# Approximate values from a learned model for real and hypothetical materials (not simulated directly)

MgCaBaSb2 in P-1, #2 / ML-r2SCAN and r2SCAN+rVV10 / RI: 2.99
Y4La2Sr2BaO12 in P-3m1, #164 / ML-HSE06 hybrid DFT / RI: 1.94
scandium tellurate (Sc2TeO6) in P42/mnm, #136 / ML-r2SCAN, of the electrons alone, at long wavelengths / RI: 2.04
Lu3BiO6 in Cmc21 / ML-HSE06 hybrid DFT / RI: 2.13
Ni4Ta2O9 in P-3c1 / ML-HSE06, on the structure from r2SCAN+U, of the electrons alone, at long wavelengths / RI: 2.13
RhTlSr3O6 in R-3, #148 / ML-HSE06 hybrid DFT / RI: 2.16
yttrium carbodiimide (Y2(CN2)3) in R-3c, #167 / ML-r2SCAN, of the electrons alone, at long wavelengths / RI: 1.87
KScMo2O8 in P-3m1 / ML-r2SCAN meta-GGA / RI: 1.76
Gd2O2(O2) in C2/m / ML-r2SCAN, of the electrons alone, at long wavelengths / RI: 2.03
Yb2VGe3O11 in Pmn21 / ML-r2SCAN and HSE06 / RI: 1.93
WMgCaSrO6 in R3, #146 / ML-HSE06 hybrid DFT / RI: 1.96
Ca6Hf4PN11 in Pbcm / ML-r2SCAN meta-GGA / RI: 2.50